Surrogate-model predictions:

- Na₂PaF₇ (C2/c, no. 15): ML-r2SCAN mean energy of the longitudinal polar phonons 46.5 meV
- Sr₂CrSbO₆ (P2₁/c, no. 14): ML-r2SCAN mean energy of the longitudinal polar phonons 63.6 meV